Machine-learning estimates, not calculations

Task: estimate the ML-r2SCAN+rVV10 result for cubic Ni3Ge(110) covered by fcc Cu(111).
Answer: work of separation (WoS) 3.7 J/m²

Task: estimate the ML-r2SCAN+rVV10 result for Pm-3m LaPd3(100) on F-43m NbRuSb(110) (remark: this method failed a lab check: work of separation).
Answer: work of separation (WoS) 3.05 J/m²

Q: What does ML-r2SCAN+rVV10 give for rock-salt NdTe(100) covered by hcp Lu(0001)?
A: The work of separation (WoS) is 1.62 J/m².

Task: estimate the ML-r2SCAN+rVV10 result for rock-salt TbAs(100) covered by pyrite-type CuS2(100).
Answer: work of separation (WoS) 1.1 J/m²

Task: estimate the ML-r2SCAN+rVV10 result for cubic Ca3SnO(110) covered by cubic MgAg(100) (remark: this method failed a lab check: work of separation).
Answer: work of separation (WoS) 1.41 J/m²

Q: What does ML-r2SCAN+rVV10 give for orthorhombic CsS(010) covered by hexagonal Co(0001) (remark: this method failed a lab check: work of separation)?
A: The work of separation (WoS) is 1.02 J/m².

Task: estimate the ML-r2SCAN+rVV10 result for CsCl-type HoHg(110) covered by cubic LiZn(111).
Answer: work of separation (WoS) 1.57 J/m²

Task: estimate the ML-r2SCAN+rVV10 result for orthorhombic CaBr2(100) covered by rhombohedral MoB2(10-11) (remark: this method failed a lab check: work of separation).
Answer: work of separation (WoS) 1.1 J/m²

Q: What does ML-r2SCAN+rVV10 give for P6/mmm NbAu2(11-20) on R3m BaTiO3(11-20) (remark: this method failed a lab check: work of separation)?
A: The work of separation (WoS) is 1.4 J/m².

Q: What does ML-r2SCAN+rVV10 give for hexagonal Hf3Al3C5(0001) covered by tetragonal Nb21S8(110)?
A: The work of separation (WoS) is 3.49 J/m².

Q: What does ML-r2SCAN+rVV10 give for hexagonal Ho(10-10) covered by tetragonal YSi2(001)?
A: The work of separation (WoS) is 2.96 J/m².

Q: What does ML-r2SCAN+rVV10 give for orthorhombic perovskite NaMgF3(010) covered by hexagonal Zn(0001) (remark: this method failed a lab check: work of separation)?
A: The work of separation (WoS) is 0.44 J/m².

Q: What does ML-r2SCAN+rVV10 give for cubic Rb2TeCl6(110) covered by fcc Au(110) (remark: this method failed a lab check: work of separation)?
A: The work of separation (WoS) is 0.34 J/m².

Task: estimate the ML-r2SCAN+rVV10 result for orthorhombic V6Si5(010) covered by fcc Ni(100).
Answer: work of separation (WoS) 5.13 J/m²

Q: What does ML-r2SCAN+rVV10 give for orthorhombic HfSi2(001) covered by bcc V(111)?
A: The work of separation (WoS) is 4.18 J/m².

Q: What does ML-r2SCAN+rVV10 give for hexagonal Nb2AlC(0001) covered by trigonal TiSe2(0001)?
A: The work of separation (WoS) is 2.67 J/m².

Q: What does ML-r2SCAN+rVV10 give for Sr(001) deposited on lithium niobate-structured LiTaO3(11−20) (remark: this method failed a lab check: a work of adhesion's change between two substrates)?
A: The interfacial cleavage energy is 1.31 J/m².

Q: What does ML-r2SCAN+rVV10 give for rock-salt TbAs(100) covered by cubic TaC(100)?
A: The work of separation (WoS) is 1.12 J/m².

Task: estimate the ML-r2SCAN+rVV10 result for R-3m Sb(01-15) on P6222 TaGe2(0001).
Answer: work of separation (WoS) 1.28 J/m²

Q: What does ML-r2SCAN+rVV10 give for hexagonal NbAu2(10-11) covered by hexagonal Ru(10-11)?
A: The work of separation (WoS) is 4.58 J/m².

Q: What does ML-r2SCAN+rVV10 give for orthorhombic Sc2S3(001) covered by A15 Nb3Te(110) (remark: this method failed a lab check: work of separation)?
A: The work of separation (WoS) is 2 J/m².

Task: estimate the ML-r2SCAN+rVV10 result for monoclinic ZrSe3(001) covered by rhombohedral Bi(0001) (remark: this method failed a lab check: work of separation).
Answer: work of separation (WoS) 0.4 J/m²

Task: estimate the ML-r2SCAN+rVV10 result for P-6m2 WC(10-11) on I41md TaAs(103).
Answer: work of separation (WoS) 2.92 J/m²

Q: What does ML-r2SCAN+rVV10 give for hexagonal Zn(0001) covered by cubic Nb3Sn(100)?
A: The work of separation (WoS) is 2.77 J/m².

Task: estimate the ML-r2SCAN+rVV10 result for cubic HfO2(111) covered by orthorhombic Zn2SnO4(101) [spinel (111)].
Answer: work of separation (WoS) 0.89 J/m²

Q: What does ML-r2SCAN+rVV10 give for Pm-3m LaMg(111) on Cmcm CaSO4(001) (remark: this method failed a lab check: work of separation)?
A: The work of separation (WoS) is 0.56 J/m².

Q: What does ML-r2SCAN+rVV10 give for orthorhombic Pb3O4(100) covered by cubic NaBr(110)?
A: The work of separation (WoS) is 0.42 J/m².

Q: What does ML-r2SCAN+rVV10 give for rhombohedral AgScO2(11-20) covered by tetragonal Ta2B(211) (remark: this method failed a lab check: work of separation)?
A: The work of separation (WoS) is 2.63 J/m².

Q: What does ML-r2SCAN+rVV10 give for Os(0001) deposited on rock salt-structured NaCl(001) (remark: this method failed a lab check: a work of adhesion's change between two substrates)?
A: The interfacial cleavage energy is 0.45 J/m².

Q: What does ML-r2SCAN+rVV10 give for Pnma Ru4Si3(010) on P41212 MgAs4(100) (remark: this method failed a lab check: work of separation)?
A: The work of separation (WoS) is 1.83 J/m².

Task: estimate the ML-r2SCAN+rVV10 result for oP10-CrB4(001) covered by hexagonal Ti(10-11).
Answer: work of separation (WoS) 5.46 J/m²

Task: estimate the ML-r2SCAN+rVV10 result for P63/mmc Ti2GaN(0001) on Fm-3m Al(100).
Answer: work of separation (WoS) 4.11 J/m²